Estimates for ideal, clean interfaces

- Pnnm CuSe2(010) on Pnma Ni2Si(100): ML-estimated r2SCAN+rVV10 ideal work of separation (W_sep) 2.11 J/m²
- YB12(111)/Rh(111): ML-estimated r2SCAN+rVV10 ideal work of separation (W_sep) 6 J/m²
- Ti2GaN(0001)/BeSiN2(010): ML-estimated r2SCAN+rVV10 (remark: this method failed a lab check: work of separation) ideal work of separation (W_sep) 3.46 J/m²
- RuB2(110)/Tl2PtCl6(110): ML-estimated r2SCAN+rVV10 (remark: this method failed a lab check: work of separation) ideal work of separation (W_sep) 0.76 J/m²